Learned estimates of DFT results for materials that may not exist.

AgMnTe4 (C2/m); ML-HSE06 hybrid DFT; predicted bandgap energy 0.00 eV
ordered Mg0.25Hg0.25Zn0.5S (I-42m); ML-DD-RSH-CAM with spin-orbit coupling; predicted bandgap energy 3.33 eV
Er2Fe2O3S2 (R3m); ML-HSE06 hybrid DFT (remark: 4f levels left out); predicted bandgap energy 2.76 eV
RbNbSBr4 (C2); ML-HSE06+D3; predicted bandgap energy 2.61 eV
ZnReO3 (R32); ML-HSE06 hybrid DFT; predicted bandgap energy 2.45 eV
Au2Zn2Bi (I4/mmm); ML-HSE06 hybrid DFT; predicted bandgap energy 0.00 eV
MgAlBO4 (Imma); ML-HSE06 hybrid DFT; predicted bandgap energy 7.27 eV
LiZn(CO3)(OH) (Pmn21); ML-HSE06 hybrid DFT; predicted bandgap energy 5.83 eV
CeLiS2 (Pnma); ML-HSE06 hybrid DFT; predicted bandgap energy 2.63 eV
C8H6ClN (P-1); ML-HSE06 hybrid DFT; predicted bandgap energy 3.79 eV
LaInTeO6 (Cm); ML-HSE06 hybrid DFT; predicted bandgap energy 4.22 eV
TlScSiPoS3 (P21); ML-GW (G0W0 from r2SCAN); predicted bandgap energy 2.23 eV
Pb2WCrO8 (I-4); ML-G0W0 with spin-orbit coupling; predicted bandgap energy 2.93 eV
HfGeS4 (P21/c); ML-HSE06 hybrid DFT; predicted bandgap energy 2.03 eV
Ba6Li4LaSnRu2Rh (I4/mmm); ML-HSE06 hybrid DFT; predicted bandgap energy 0.00 eV
SrCd3Se4 (P-62c); ML-HSE06 hybrid DFT; predicted bandgap energy 1.82 eV